{"compound": "SnO2-SiO2-In2O3-ZrO2 glass (molar ratio 49.5:35.2:9.9:5.5)", "method": "ML-r2SCAN", "remark": "a learned potential made the glass", "ε(0)": 11.2}
{"compound": "Sn0.64Ga0.33In0.03O1.82 glass", "method": "ML-r2SCAN", "remark": "a learned potential made the glass", "ε(0)": 13.9}
{"compound": "amorphous Au76La24 oxide", "method": "ML-r2SCAN", "remark": "a learned potential made the glass", "ε(0)": 16.2}
{"compound": "Se44Ta31Sn25 glass", "method": "ML-r2SCAN", "remark": "a learned potential made the glass", "ε(0)": 22.0}